Machine-learning estimates for known or invented materials.

Calculations on C on As's site in ZnGaAsS (R3m) with ML-r2SCAN with HSE06 band edges (remark: further charges may be stable) yield a (0/−1) defect level above the top of the valence band of 0.02 eV.

With ML-r2SCAN with HSE06 band edges, we obtain for Si on B's site in Ba2Ca(BO3)2 (C2/m) (remark: further charges may be stable) a (0/−1) defect level above the top of the valence band of 3.88 eV.

Calculations on a tin dopant on a germanium site in GeSe₂ (#122) with ML-r2SCAN+rVV10 with HSE06 band edges (remark: further charges may be stable) yield a (0/−1) defect level above the top of the valence band of 2.05 eV.

Calculations on Si on As's site in TiAs2O7 (C2/c) with ML-r2SCAN with HSE06 band edges (remark: further charges may be stable) yield a (0/−1) defect level above the top of the valence band of 1.08 eV.

With ML-DD-RSH-CAM, we obtain for a nickel dopant on a magnesium site in Mg₂VN₃ (#36) (remark: further charges may be stable) a (0/−1) defect level above the top of the valence band of 3.22 eV.

With ML-hybrid DFT (HSE06), we obtain for Ag on Ta's site in Ag7TaS6 (Pc) (remark: further charges may be stable) a (0/−1) defect level above the top of the valence band of 0.57 eV.

With ML-hybrid DFT (HSE06), we obtain for a vacancy on the silver sublattice in La₃AgGeS₇ (#173) (remark: further charges may be stable) a (0/−1) defect level above the top of the valence band of 0.57 eV.

With ML-r2SCAN with HSE06 band edges, we obtain for a vacancy on the tin sublattice in Ag₂BeSnSe₄ (#82) (remark: further charges may be stable) a (0/−1) defect level above the top of the valence band of 1.09 eV.

With ML-DD-RSH-CAM, we obtain for a vacancy on the sulfur sublattice in AgGaS₂ (#122) (remark: further charges may be stable) a (0/−1) defect level above the top of the valence band of 2.27 eV.

With ML-r2SCAN+rVV10 with HSE06 band edges, we obtain for cadmium on the rubidium site in RbCdBr₃ (#194) (remark: further charges may be stable) a (0/−1) defect level above the top of the valence band of 2.62 eV.

Calculations on Ni on Sr's site in SrBPO5 (P3121) with ML-DD-RSH-CAM (remark: further charges may be stable) yield a (0/−1) defect level above the top of the valence band of 5.97 eV.

Calculations on V on Mg's site in MgGeO3 (R-3) with ML-hybrid DFT (HSE06) (remark: further charges may be stable) yield a (0/−1) defect level above the top of the valence band of 5.51 eV.

Calculations on an oxygen dopant on a selenium site in Ba₂BiInSe₅ (#36) with ML-DD-RSH-CAM (remark: further charges may be stable) yield a (0/−1) defect level above the top of the valence band of 2.13 eV.

Calculations on a zirconium dopant on a lanthanum site in LaSbO₄ (#15) with ML-hybrid DFT (HSE06) (remark: further charges may be stable) yield a (0/−1) defect level above the top of the valence band of 3.94 eV.

With ML-hybrid DFT (HSE06), we obtain for a carbon dopant on a phosphorus site in AgGa₃P₂Te₂ (#115) (remark: further charges may be stable) a (0/−1) defect level above the top of the valence band of 0.06 eV.

Calculations on an aluminum dopant on a silicon site in Si₂Se₃S (#8) with ML-hybrid DFT (HSE06) (remark: further charges may be stable) yield a (0/−1) defect level above the top of the valence band of 0.68 eV.

With ML-r2SCAN+rVV10 with HSE06 band edges, we obtain for N on Te's site in Zn2TeSe (P-4m2) (remark: further charges may be stable) a (0/−1) defect level above the top of the valence band of 0.04 eV.

With ML-r2SCAN with HSE06 band edges, we obtain for a phosphorus dopant on a sulfur site in arsenopyrite-type FeSbS (remark: further charges may be stable) a (0/−1) defect level above the top of the valence band of 0.61 eV.

With ML-hybrid DFT (HSE06), we obtain for Li on Cd's site in Ag2CdGeS4 (Pmn21) (remark: further charges may be stable) a (0/−1) defect level above the top of the valence band of 0.08 eV.

Calculations on a tungsten dopant on a tin site in Cs₄Pb₈Sn (#107) with ML-r2SCAN+rVV10 with HSE06 band edges (remark: further charges may be stable) yield a (0/−1) defect level above the top of the valence band of 0.89 eV.

With ML-hybrid DFT (HSE06), we obtain for a lithium dopant on a strontium site in SrCa₃Ge₂ (#26) (remark: further charges may be stable) a (0/−1) defect level above the top of the valence band of 0.00 eV.

Calculations on a manganese dopant on an yttrium site in YAgTe₂ (#113) with ML-hybrid DFT (HSE06) (remark: further charges may be stable) yield a (0/−1) defect level above the top of the valence band of 0.00 eV.

With ML-r2SCAN with HSE06 band edges, we obtain for a potassium dopant on a barium site in Ba₂Si₅N₈ (#31) (remark: further charges may be stable) a (0/−1) defect level above the top of the valence band of 0.88 eV.

With ML-r2SCAN with HSE06 band edges, we obtain for tin on the arsenic site in AgSnO(AsO₄) (#15) (remark: further charges may be stable) a (0/−1) defect level above the top of the valence band of 1.18 eV.

Calculations on an aluminum dopant on a magnesium site in MgV₂O₆ (#12) with ML-hybrid DFT (HSE06) (remark: further charges may be stable) yield a (0/−1) defect level above the top of the valence band of 4.04 eV.

With ML-hybrid DFT (HSE06), we obtain for an arsenic dopant on an oxygen site in Zn₂SnO₄ (#65) (remark: further charges may be stable) a (0/−1) defect level above the top of the valence band of 1.87 eV.

Calculations on Nb vacancy in Nb2O5 (P21/m) with ML-r2SCAN+rVV10 with HSE06 band edges (remark: further charges may be stable) yield a (0/−1) defect level above the top of the valence band of 1.68 eV.

Calculations on a calcium dopant on a gallium site in GaAl₃As₄ (#215) with ML-r2SCAN with HSE06 band edges (remark: further charges may be stable) yield a (0/−1) defect level above the top of the valence band of 0.21 eV.

With ML-DD-RSH-CAM, we obtain for a vacancy on the sodium sublattice in NaCuZnSnSe₄ (#82) (remark: further charges may be stable) a (0/−1) defect level above the top of the valence band of 0.28 eV.

With ML-r2SCAN with HSE06 band edges, we obtain for a bromine dopant on an oxygen site in Ba₂PdO₄ (#55) (remark: further charges may be stable) a (0/−1) defect level above the top of the valence band of 1.73 eV.

With ML-DD-RSH-CAM, we obtain for a magnesium dopant on a scandium site in ScVO₂(SeO₃)₂ (#14) (remark: further charges may be stable) a (0/−1) defect level above the top of the valence band of 1.62 eV.

Calculations on a vacancy on the sulfur sublattice in Ga₄Te₂W₃S₈ (#2) with ML-r2SCAN+rVV10 with HSE06 band edges (remark: further charges may be stable) yield a (0/−1) defect level above the top of the valence band of 0.98 eV.